| formula | symmetry | case | theory | ionization potential (IP) [eV] |
|---|---|---|---|---|
| InGd2Au2CsO6 | P2_1/c, monoclinic | (100) facet | ML-r²SCAN | 3.03 |